Estimates for ideal, clean interfaces

SrSe (100) on a BaTe (100) substrate / estimated r²SCAN+rVV10 / interfacial work of separation: 0.36 J m-2
TiAl (001) on a SrPd5 (10-10) substrate / estimated r²SCAN+rVV10 / interfacial work of separation: 4.85 J m-2
Ir (001) on a Sr-terminated SrSnO3 (010) substrate / estimated r²SCAN+rVV10 (remark: this method failed a lab check: a work of adhesion's change between two substrates) / interfacial work of separation: 1.2 J m-2
Ba(110) on Sr-ended SrZrO3(101) (orthorhombic perovskite structure) / estimated r²SCAN+rVV10 (remark: this method failed a lab check: a work of adhesion's change between two substrates) / interfacial work of separation: 0.8 J m-2
Gd3GaO6 (110) on a ZnTe (110) substrate / estimated r²SCAN+rVV10 / interfacial work of separation: 0.47 J m-2
P63/mmc TiSe(10-10) on Pm-3m ScPt3(110) / estimated r²SCAN+rVV10 / interfacial work of separation: 2.74 J m-2
Fm-3m Cu(111) on Pa-3 RuTe2(100) / estimated r²SCAN+rVV10 (remark: this method failed a lab check: work of separation) / interfacial work of separation: 1.61 J m-2
Pt (111) on a HfGeO4 (112) substrate / estimated r²SCAN+rVV10 (remark: this method failed a lab check: a work of adhesion's change between two substrates) / interfacial work of separation: 1.48 J m-2
In (101) on a Rb2Se (111) substrate / estimated r²SCAN+rVV10 (remark: this method failed a lab check: work of separation) / interfacial work of separation: 0.36 J m-2
P6/mmm FeSn(0001) on I4/mmm MoSi2(110) / estimated r²SCAN+rVV10 / interfacial work of separation: 3.78 J m-2
In (101) on a TaN-terminated ε-TaN-structured TaN (0001) substrate / estimated r²SCAN+rVV10 (remark: this method has passed no lab check, and failed one on pairs that react) / interfacial work of separation: 1.25 J m-2
NiSi (111) on a CoSn2 (101) substrate / estimated r²SCAN+rVV10 / interfacial work of separation: 2.43 J m-2
Mo2C (010) on a CaGeN2 (100) substrate / estimated r²SCAN+rVV10 (remark: this method failed a lab check: work of separation) / interfacial work of separation: 3.27 J m-2
V2C (110) on a CrSBr (001) substrate / estimated r²SCAN+rVV10 (remark: this method failed a lab check: work of separation) / interfacial work of separation: 0.85 J m-2
Cu3Au (111) on a GaPO4 (01−12) substrate / estimated r²SCAN+rVV10 (remark: this method failed a lab check: a work of adhesion's change between two substrates) / interfacial work of separation: 0.98 J m-2
Mo2B (001) on a Hf3Te2 (001) substrate / estimated r²SCAN+rVV10 / interfacial work of separation: 1.63 J m-2
bcc W (110) on an YI3 (0001) substrate / estimated r²SCAN+rVV10 (remark: this method failed a lab check: work of separation) / interfacial work of separation: 0.32 J m-2
TaNi2 (001) on a TiRu (110) substrate / estimated r²SCAN+rVV10 / interfacial work of separation: 4.54 J m-2
Sc5Si3 (0001) on a Nb (100) substrate / estimated r²SCAN+rVV10 / interfacial work of separation: 3.12 J m-2
Ta2AlC (0001) on a MgPSe3 (0001) substrate / estimated r²SCAN+rVV10 (remark: this method failed a lab check: work of separation) / interfacial work of separation: 3.12 J m-2
LaRh2 (111) on a LaZn (111) substrate / estimated r²SCAN+rVV10 / interfacial work of separation: 3.05 J m-2
IrO2 (100) on a SrZrN2 (10-14) substrate / estimated r²SCAN+rVV10 (remark: this method failed a lab check: work of separation) / interfacial work of separation: 1.82 J m-2
RbN3 (001) on a LiAlGe (110) substrate / estimated r²SCAN+rVV10 / interfacial work of separation: 0.76 J m-2
P21/m ZrTe3(10-1) on Pnma MoO3(100) / estimated r²SCAN+rVV10 (remark: this method failed a lab check: work of separation) / interfacial work of separation: 0.55 J m-2